README: all listed values are machine-learned estimates of what the stated method would give and should not be cited as calculations or measurements. Some random noise has been added.

Question: For Ag (111)/Si-terminated A15-structured V3Si (111) with 4.4 atoms/nm² of F between film and substrate (remark: not checked against measurements), what is the relaxed separation work in surrogate r²SCAN? Answer: about 0.48 J m-2.
Evaluating the relaxed film-substrate work of separation for the Sn (100)/fluorite-structured CaF2 (111) interface after the addition of 4.4 atoms/nm² of B (remark: this method failed a lab check: a work of adhesion's change between two substrates) with surrogate r²SCAN+rVV10 gives 0.27 J m-2.
Using surrogate r²SCAN, we find that the segregation energy (energy change on moving the dopant from inside the semiconductor to its most stable interface site) for an interstitial W atom at the Si (111) face beneath a layer of TiN (remark: an idealized interface) is -2.56 eV.
For a vacancy–As defect pair (VN–AsB) in c-BN, the binding energy (positive if they attract) (between neutral defects) expected from surrogate HSE is 5.2 eV.
For the relaxed adhesion energy (work per area to split the interface, minimized over which surface keeps the impurity) for an interface holding Ti impurities at 3.4e14 cm⁻² between Cu (111) and rock salt-structured ZrN (110) (remark: not checked against measurements), the surrogate r²SCAN value is 2.3 J m-2.
Within the surrogate HSE approximation, the E_bind (neutral defects, > 0 is attractive) for the palladium–indium complex (Pd_i–In_Si) in zinc-blende GeSi (an ordered alloy) takes the value 1.04 eV.
We consider the Zn (0001)/Ti-terminated 211 MAX-structured Ti2AlC (0001) interface with P at 0.33 monolayer coverage (remark: this method has passed no lab check, and failed one on pairs that react), for which the surrogate r²SCAN+rVV10 work of adhesion (energy per area to part the interface into relaxed surfaces, leaving the impurity where the energy is lower) is about 1.9 J m-2.
The surrogate r²SCAN prediction for the relaxed separation energy per unit area of Mo (110) on bixbyite-structured Sc2O3 (110) with C at a dose of 8.8e14 cm^-2 trapped beneath the film (remark: not checked against measurements) is about 0.7 J m-2.
